Rough figures, taken from calculations and perturbed at random

formula, case, functional, transition level for +1/0 relative to the VBM [eV]
monoclinic HfO2, complex of one N atom in an interstitial position and Sn on the Hf sublattice at nearest-neighbour separation, approximate HSE06, 2.8